Compound  Space group  System  Method  Remark  Result
Cs2Li2SiO4  P-1  (010) surface, from the bulk band edges  ML-r²SCAN  -  ionisation energy 3.07 eV
La  P6_3/mmc  isolated Mn solute atom  ML-r²SCAN  -  solution enthalpy referenced to the pure solute element 0.63 eV
Sn-La-Ga compound SnLa2Ga6  P6/mmm  -  ML-r²SCAN  -  ρ(300 K) 51 μΩ·cm
IrTe4  Pmna  (010) surface  ML-RPBE  -  hydrogen adsorption energy calculated with the RPBE functional 0.21 eV
Cs2KHf2PaGe2Se12(011) surface  P2/m  from the bulk band edges  ML-r2SCAN+rVV10  -  ionisation energy 4.98 eV
NaAcYbMgSb2P  P-1  -  ML-r²SCAN  -  shear modulus 26.3 GPa
Sc2ZrB5  Pmma  (112) surface  ML-r²SCAN  -  work function 3.67 eV
cesium sodium chloride (Cs2NaCl3)  Pnma  -  ML-r2SCAN+rVV10  -  average electron effective mass 0.42 mₑ
CaNi2(VO4)2(10-1) surface  P-1  from the bulk band edges  ML-HSE  -  ionisation energy 7.90 eV
Pd(111) on Li-ended LiAlO2(101) (γ-LiAlO2 structure)  -  -  ML-r2SCAN+rVV10 with HSE06 band edges  -  ΦBn 3.38 eV
vanadium iron germanide (V2FeGe)  P4_2/mmc  (111) face  ML-r²SCAN  -  work function 4.08 eV
AsAg2Si2  I4/mmm  -  ML-r²SCAN  -  average linear thermal expansion coefficient at 300 K 15.3 ×10⁻⁶ K⁻¹
Pt2Si(101) [I4/mmm] on a Ge2As2Te5(0001) [P-3m1] substrate  -  -  ML-r2SCAN+rVV10 with HSE06 band edges  this method failed a lab check  ΦBn 0.15 eV
melt-quenched amorphous phosphorus-tellurium (19 at.% P and 81 at.% Te)  -  -  ML-r2SCAN+rVV10  a learned potential made the glass  mass density (ρ) 5.34 g/cm³
barium sodium nickel selenide (BaNa8Ni6Se11)  R3  -  ML-r2SCAN+rVV10  -  bulk modulus K 39.8 GPa
Sr-Pt-Zn compound Sr3PtZn2  Pnma  -  ML-r²SCAN  -  shear modulus 12.7 GPa
a-SiO2/a-HfO2 (Hf oxide layer, 3.6×10¹⁴ cations cm⁻²)  -  -  ML-r²SCAN  a learned potential made the glass; this method failed a lab check; the HfO2 is largely crystalline  change in threshold voltage -0.171 V
Ga2AsP(100) [P-4m2] [zincblende (110)]/Si(111) [Fd-3m] interface  -  -  ML-r2SCAN+rVV10 with HSE06 band edges  -  Ev(Ga2AsP) - Ev(Si) -0.25 eV
interface between Hf2Pd and CdSe(0001)  -  -  ML-r²SCAN  -  interface energy per unit area -0.18 J/m²
interface between YTe and F-terminated diamond(111)  -  -  ML-r²SCAN  -  interface energy per unit area -5.48 J/m²
Mn-Pt-Pb compound MnPt3Pb4  P2_1/m  (001) face  ML-r²SCAN  -  work function 3.96 eV
Fm-3m CoSi2(111) on C2/m Y2Si2O7(110)  -  -  ML-r2SCAN+rVV10 with HSE06 band edges  this method failed a lab check  ΦBn 2.02 eV
melt-quenched amorphous Si18.1La15.8Sc4.6O51.1N10.5  -  -  ML-r²SCAN  a learned potential made the glass  energy of formation (E_form) -3.05 eV atom⁻¹
amorphous As90Sr10 oxide  -  -  ML-HSE  a learned potential made the glass  predicted band gap including tail states 4.23 eV
melt-quenched amorphous Mg-doped La2O3 (16 cation % Mg)  -  -  ML-r2SCAN with HSE06's shift  a learned potential made the glass; this method failed a lab check  predicted Eg (Tauc) 4.87 eV
Ta2C(0001) [P-3m1] on a SrCaSi(001) [Pnma] substrate  -  -  ML-r2SCAN+rVV10 with HSE06 band edges  this method failed a lab check  ΦBn 0.38 eV
melt-quenched amorphous tin-germanium-antimony (7 at.% Sn, 16 at.% Ge and 77 at.% Sb)  -  -  ML-r2SCAN+rVV10  a learned potential made the glass  mass density (ρ) 6.04 g/cm³
Ir-Cu-Sn compound Ir2CuSn  Fm-3m  -  ML-r²SCAN  -  free-carrier plasma frequency 5.77 eV
lithium erbium tungsten oxide (LiErW2O8)  C2/c  (110) face, from the bulk band edges  ML-r²SCAN  4f levels left out  ionisation energy 8.51 eV
interface between largely disordered OsBa and ZrO2  -  -  ML-r²SCAN  a learned potential made the glass  work per unit area to separate the interface without relaxation 3.03 J/m²
In  P6_3/mmc  isolated Sc solute atom  ML-r²SCAN  -  solution enthalpy referenced to the pure solute element -0.73 eV
amorphous Y62Zr28La10 oxide  -  -  ML-r2SCAN with HSE06's shift  a learned potential made the glass; this method failed a lab check  predicted Eg (Tauc) 5.27 eV